Output of a DFT surrogate for real and hypothetical materials (not first-principles results)

Task: estimate the ML-r2SCAN+rVV10 result for a BaMg2Bi2(0001)/Y2MoO6(100) stack (remark: this method failed a lab check).
Answer: work of separation W_sep 1.11 J/m²

Task: estimate the ML-r2SCAN+rVV10 result for an In13N2(01-15) [R-3m]/AlSb(110) stack (remark: this method failed a lab check).
Answer: work of separation W_sep 0.80 J/m²

Q: What does ML-r2SCAN+rVV10 give for a SrBi2O4(100)/InGaP2(100) [zincblende (110)] stack (remark: this method failed a lab check)?
A: The work of separation W_sep is 0.41 J/m².

Q: What does ML-r2SCAN+rVV10 give for a MnTiO3(0001)/TiAl3(101) stack (remark: this method failed a lab check)?
A: The work of separation W_sep is 1.99 J/m².